| Formula | Theory | Remark | Static dielectric constant |
|---|---|---|---|
| a-Zn-Al-In-O (cation ratio Zn:Al:In = 48:34:18) | ML-r2SCAN | a learned potential made the glass | 11.6 |
| a-(Zr$_{0.65}$Ti$_{0.19}$Hf$_{0.08}$Si$_{0.08}$)O$_{2}$ | ML-r2SCAN | a learned potential made the glass | 22.0 |
| amorphous Sn78Al14Se8 oxide | ML-r2SCAN | a learned potential made the glass | 13.7 |
| a-W-Hf-Mg-O (cation ratio W:Hf:Mg = 55:28:17) | ML-r2SCAN | a learned potential made the glass | 11.4 |
| a-Y$_{36.6}$Zr$_{3.4}$Mg$_{3}$O$_{41}$N$_{15.9}$ | ML-r2SCAN | a learned potential made the glass | 20.4 |
| a-IGZO (In:Zn:Ga = 56:34:10) | ML-r2SCAN | a learned potential made the glass | 14.8 |
| a-Zn-Zr-Ge-O (cation ratio Zn:Zr:Ge = 46:36:18) | ML-r2SCAN | a learned potential made the glass | 16.2 |
| a-Hf$_{30.1}$La$_{5.9}$B$_{3.1}$O$_{35.3}$N$_{25.6}$ | ML-r2SCAN | a learned potential made the glass | 23.2 |
| a-Si-Nb-Ga-O (cation ratio Si:Nb:Ga = 45:34:21) | ML-r2SCAN | a learned potential made the glass | 8.2 |
| amorphous Sc-doped SnO$_{2}$ (8 cation % Sc) | ML-r2SCAN | a learned potential made the glass | 14.9 |
| a-Al$_{27.2}$La$_{15.3}$O$_{44.8}$N$_{12.6}$ | ML-r2SCAN | a learned potential made the glass | 15.9 |
| amorphous Ta54Ba36Si10 oxide | ML-r2SCAN | a learned potential made the glass | 14.0 |
| amorphous In47Sn29Zr24 oxide | ML-r2SCAN | a learned potential made the glass | 17.2 |
| a-Al$_{22.8}$Zr$_{12.1}$La$_{9.8}$O$_{19.9}$N$_{35.4}$ | ML-r2SCAN | a learned potential made the glass | 19.5 |
| amorphous Si59Sn41 oxynitride with 34% N | ML-r2SCAN | a learned potential made the glass | 11.4 |
| a-Hf-Y-Te-O (cation ratio Hf:Y:Te = 43:42:15) | ML-r2SCAN | a learned potential made the glass | 18.7 |
| amorphous Ge32Si24S44 | ML-r2SCAN | a learned potential made the glass | 10.7 |
| a-Sr$_{30.1}$B$_{20.1}$O$_{28.9}$N$_{20.9}$ | ML-r2SCAN | a learned potential made the glass | 11.5 |
| a-Si-Y-Hf-O (cation ratio Si:Y:Hf = 65:19:16) | ML-r2SCAN | a learned potential made the glass | 7.8 |
| amorphous Fe79Si21 oxide | ML-r2SCAN | a learned potential made the glass | 11.4 |
| amorphous S85Si9Ge6 oxide | ML-r2SCAN | a learned potential made the glass | 5.79 |
| amorphous H61Sr31Zn8 oxide | ML-r2SCAN | a learned potential made the glass | 10.3 |
| amorphous iron-hydrogen (91 at.% Fe and 9 at.% H, density 2.199 g/cm³) | ML-r2SCAN | a learned potential made the glass | 12.8 |
| amorphous Mo49La37Al14 oxide | ML-r2SCAN | a learned potential made the glass | 15.9 |
| amorphous germanium-arsenic-selenium-sulfur (14 at.% Ge, 17 at.% As, 43 at.% Se and 26 at.% S) | ML-r2SCAN | a learned potential made the glass | 7.9 |
| amorphous Hf65Al19Sc16 oxide | ML-r2SCAN | a learned potential made the glass | 17.5 |
| amorphous C62H22Al9B7 at 2.623 g/cm³ | ML-r2SCAN | a learned potential made the glass | 11.5 |
| a-B-Si-Hf-O (cation ratio B:Si:Hf = 60:34:6) | ML-r2SCAN | a learned potential made the glass | 4.05 |
| amorphous arsenic-tellurium-selenium-sulfur (20 at.% As, 10 at.% Te, 49 at.% Se and 21 at.% S) | ML-r2SCAN | a learned potential made the glass | 11.1 |
| amorphous Nb39W28H33 at 1.987 g/cm³ | ML-r2SCAN | a learned potential made the glass | 16.4 |
| a-(Al$_{0.84}$B$_{0.16}$)$_{2}$O$_{3}$ | ML-r2SCAN | a learned potential made the glass | 7.7 |
| amorphous Si96Ba4 oxide | ML-r2SCAN | a learned potential made the glass | 4.31 |